Surrogate-model predictions

* rhodium(111) deposited on YIr2(111): surrogate r2SCAN+rVV10 work of separation per unit area 4.35 J/m^2
* nickel antimonide (10-10) deposited on thallium fluoride (001): surrogate r2SCAN+rVV10 (remark: this method failed a lab check: work of separation) work of separation per unit area 0.32 J/m^2